Neural-network predictions for materials that may not exist.

Within ML-r2SCAN+rVV10, the Cr(100)/1L MoS2 junction is found to have an unrelaxed W_sep of 3.39 J m-2.

PdLi2Cl4 in Cmce was studied in ML-DFT (r2SCAN) (remark: without LO-TO splitting), where its top zone-centre optical mode equals 380 cm-1.

Within ML-HSE06 + SOC, an In0.3125Al0.6875As0.3125P0.6875/AlGaAs (Al fraction 0.0625) heterostructure on a (001) GaAs substrate (remark: this method failed a lab check) is found to have a conduction band discontinuity ΔE_c (positive if higher in Al0.0625Ga0.9375As) of -0.05 eV.

Within ML-r2SCAN+rVV10, Fr2Sb3 in Fmmm is found to have a valence-band hole effective mass of 0.55 m_e.

Within ML-r2SCAN+rVV10 with HSE06 band edges, 4H SiC(11-20) contacted by cubic Laves phase PrPt2(100) (remark: this method failed a lab check; 4f levels left out) is found to have a barrier height Φ_Bn of 1.84 eV.

The (01-12) face of Mo6LaSe8 in R-3 was studied in ML-DFT (r2SCAN), where its surface energy equals 0.52 J m-2.

AmO2H2Cl in Pnma was studied in ML-r2SCAN+rVV10 and HSE06, where its static ε_r equals 10.5.

GaAs0.375Sb0.625/In0.25Al0.75As on Cd0.375Mg0.625S0.125Se0.6875Te0.1875(001) was studied in ML-HSE06 + SOC (remark: this method failed a lab check), where its conduction band discontinuity ΔE_c (positive if higher in In0.25Al0.75As) equals 0.33 eV.

A N dopant on a S site in Y2CeNa3S6 in C2/m was studied in ML-r2SCAN+rVV10 with HSE06 band edges (remark: further charges may be stable), where its ε(0/-) − E_v equals 1.34 eV.

Within ML-DFT (r2SCAN), a stack with a mixed oxide of strontium (75%) and beryllium (25%) between amorphous SiO2 and amorphous HfO2 (remark: a learned potential made the glass; this method failed a lab check; the HfO2 is largely crystalline) is found to have a threshold-voltage change (ΔV_TH) of -0.956 V.

Within ML-r2SCAN+rVV10, a tetragonal SnO(001)/cubic Ge(110) junction (remark: this method failed a lab check) is found to have a work of separation of 0.72 J m-2.

Within ML-DFT (r2SCAN), Hf2Ga3/In2AsP(110) is found to have an interfacial energy per unit area (γ_int) of 0.65 J m-2.

Pt5Fe9Mg10Sr6 in I-42m was studied in ML-DFT (r2SCAN), where its plasma frequency equals 2.05 eV.

Mg3Mo2O8Br2 in R-3m was studied in ML-r2SCAN+rVV10, where its compression modulus equals 39.8 GPa.

Within ML-DFT (r2SCAN), In4Pt2Y5 in P321 is found to have a plasma frequency of 2.98 eV.

a Ba0.5Pb0.5TiO3/Ca0.5Pb0.5Sn0.5Ti0.5O3 heterostructure on a (001) La0.5Y0.5Ga0.25Sc0.75O3 substrate was studied in an ML model of a dielectric-dependent hybrid + SOC (remark: this method failed a lab check), where its conduction band discontinuity ΔE_c (positive if higher in Ca0.5Pb0.5Sn0.5Ti0.5O3) equals 1.10 eV.